# Properties predicted by machine learning for known or invented materials (not first-principles results)

| formula | space group | method | enthalpy of formation [eV per atom] |
|---|---|---|---|
| Y2MgNi2 | P4/mbm | ML-r²SCAN | -0.30 |